Surrogate-model predictions

surrogate r2SCAN gives Ca_Ti with a neighbouring V_Ti in C54 TiSi2 a rate-limiting migration barrier of 3.56 eV.

ML-r2SCAN predicts that S migration by the vacancy mechanism in ZnTe in F-43m (zinc-blende, on Te's site, paired with a vacancy of Te, charge -2) has a hopping barrier for long-range diffusion of 2.14 eV.

ML-estimated r2SCAN predicts that substitutional Sc on the C sublattice diffusing with a C vacancy in rock-salt TaC has a migration energy of 3.96 eV.

ML-r2SCAN gives Re_i with charge +2 in SnO in P4/nmm (tetragonal) a migration barrier of 1.29 eV.

ML-HSE06 gives Fe migration by the interstitial mechanism in ZrSiO4 in I41/amd (zircon-type, charge +1) a long-range migration barrier of 0.45 eV.

estimated r2SCAN gives the interstitial C atom carrying total charge -2 in ZrO2 (tetragonal) a migration barrier of 1.55 eV.

surrogate r2SCAN predicts that Sb migration by the vacancy mechanism in GeO2 in P42/mnm (rutile, on Ge's site, paired with a vacancy of Ge, charge -3) has a migration enthalpy of 3.19 eV.

surrogate r2SCAN predicts that migration of interstitial molybdenum in LaAlO3 in R-3c (rhombohedral, charge 0) has a diffusion barrier of 1.57 eV.

ML-predicted HSE06 gives substitutional I on the O sublattice diffusing with a O vacancy carrying total charge +3 in monoclinic HfO2 a hopping barrier for long-range diffusion of 2.73 eV.

ML-estimated r2SCAN predicts that N_Si–V_Si pair in fluorite-type NiSi2 has a diffusion barrier of 1.84 eV.

surrogate r2SCAN predicts that Hf migration by the vacancy mechanism in Si in Fd-3m (diamond-cubic, on Si's site, paired with a vacancy of Si, charge 0) has a long-range migration barrier of 2.38 eV.

ML-predicted r2SCAN predicts that interstitial Cr with charge +2 in rutile SnO2 has a migration barrier of 0.95 eV.